Task: estimate the ML-r2SCAN meta-GGA result for LaWN3 in R-3.
Answer: Young modulus 139 GPa